Estimates for ideal, clean interfaces

Pnma Cs2S(001) on R-3m KTbS2(10-14)
functional: ML-predicted r²SCAN+rVV10
work of separation: 0.4 J/m2

Pm-3m NbO(100) on F-43m AlAs(110)
functional: ML-predicted r²SCAN+rVV10
remark: this method failed a lab check: work of separation
work of separation: 2 J/m2

Fm-3m PbTe(110) on Fm-3m K2Se(111)
functional: ML-predicted r²SCAN+rVV10
work of separation: 0.4 J/m2

TiSe2(0001) on top of ZrCoBi(100)
functional: ML-predicted r²SCAN+rVV10
remark: this method failed a lab check: work of separation
work of separation: 1.4 J/m2